In place of calculations or measurements, all entries below give a machine-learned model's estimate of what the named method would yield. Some random noise has been added.

At the surrogate HSE06 level, the total binding energy (energy released on assembling the neutral cluster from isolated neutral defects) for a vacancy whose nearest neighbours include one Mg and one Al in Ge is about 2.1 eV.
Method: surrogate r2SCAN+rVV10; property: work of separation after relaxation; structure: Os(0001) on Ta2C(01-12) (anti-CdI2 structure) with Mn at an areal density of 6.6 nm^-2 where the two meet (remark: this method has passed no lab check, and failed one on pairs that react); value: 4.8 J/m2.
The interstitial-to-cluster binding energy that surrogate HSE06 assigns to a single Fe interstitial trapped by a cluster of four Se substituted next to a vacancy in silicon (remark: all defects neutral) is about 0.9 eV.
The neutral binding energy (referenced to the two isolated neutral defects, positive if pairing is favoured) that surrogate HSE06 assigns to Na at a site normally held by Ga and the Au_Ga substitutional defect side by side in GaAs (F-43m) is 0.4 eV.
Within the surrogate r2SCAN approximation, the interface segregation energy for the Pd interstitial at the interface that Ge(001) forms with Mo2N (relaxed from COD 1541975) (remark: an idealized interface) takes the value -1.3 eV.
Q: What is the surrogate HSE06 neutral-state binding energy for a defect pair in hafnon, HfSiO4 with C occupying one O site next to C at an interstitial site? A: 3.76 eV.
For reference, the surrogate r2SCAN interfacial segregation energy (energy at the preferred interface site, taking the semiconductor interior as zero) for the Nb/Si(110) interface with B on the Si sublattice (remark: an idealized interface) is about -1.6 eV.
The table lists the surrogate r2SCAN minimum segregation energy (interface minus semiconductor interior, at the most favourable site) for interstitial F in the interfacial region of Mo3Si/Ge(001) (remark: an idealized interface) as -1.3 eV.
Result for a single Se atom replacing Si at the boundary between Si(110) and a film of ScGa3 (remark: an idealized interface), surrogate r2SCAN level, dopant segregation energy: about -3.4 eV.
For Bi occupying one O site immediately neighbouring an extra H atom between lattice sites in bixbyite Y2O3, the neutral binding energy (referenced to the two isolated neutral defects, positive if pairing is favoured) at the surrogate HSE06 level of theory is about 3.1 eV.
The surrogate HSE06 value of the neutral-pair binding energy (positive when the pair is more stable than its separate neutral parts) for the nearest-neighbour pair of the Na interstitial and the Ta-on-Ga substitution in InGaAs2 (P-4m2) is 0.4 eV.
Q: What is the surrogate r2SCAN dopant segregation energy (positive if the dopant prefers the semiconductor interior to every interface site) for the Tl (hcp)/Si(001) heterointerface hosting a single B atom replacing Si (remark: an idealized interface)? A: -0.15 eV.
The short answer is that the surrogate HSE06 neutral complex binding energy for a single C interstitial as a nearest neighbour of Ta on the Be sublattice in BeO is 4.57 eV.
